These calculated values have been blurred a little, so none is exact

approximate HSE06 gives N on the O site beside a F_O substitution in monoclinic HfO2 (remark: at or just beyond a band edge in HSE06) a -1/-2 level relative to the VBM of 5.52 eV.